# Predictions of a model fitted to DFT for known or invented materials

When the La-Zn compound LaZn (R-3m) is calculated with ML-r2SCAN+rVV10, the formation energy from the elements is -0.25 eV atom⁻¹.
We ran ML-DFT-HSE06 on NaTaMo3O12 (C2/c) and found that its formation energy from the elements is -2.14 eV atom⁻¹.
When Rh2ZnSi (rhodium zinc silicide) (P42/mmc) is calculated with ML-DFT-r2SCAN, the formation energy from the elements is -0.65 eV atom⁻¹.
When Ta2Sn3S (P-3m1) is calculated with ML-r2SCAN+rVV10, the formation energy from the elements is -0.23 eV atom⁻¹.
When CsK8Br (cesium potassium bromide) (R3m) is calculated with ML-DFT-r2SCAN, the formation energy from the elements is -0.36 eV atom⁻¹.
When TaV2B (Cmcm) is calculated with ML-DFT-r2SCAN, the formation energy from the elements is -0.46 eV atom⁻¹.
We ran ML-DFT-r2SCAN on Ca2Si3GePd10 (C2/m) and found that its formation energy from the elements is -0.71 eV atom⁻¹.
We ran ML-r2SCAN+rVV10 on MgCuAs2 (Cmcm) and found that its formation energy from the elements is -0.20 eV atom⁻¹.
We ran ML-r2SCAN+rVV10 on Ba6Si2OS (C2/m) and found that its formation energy from the elements is -1.28 eV atom⁻¹.
We ran ML-vdW-DF3-opt2 on BeZnMo2S8 (I-4) and found that its formation energy from the elements is -0.58 eV atom⁻¹.
We ran ML-r2SCAN+rVV10 on Ir5NBi2 (Cmcm) and found that its formation energy from the elements is 0.17 eV atom⁻¹.
We ran ML-DFT-r2SCAN on YScPa2O8 (yttrium scandium protactinium oxide) (P4/mmm) and found that its formation energy from the elements is -3.92 eV atom⁻¹.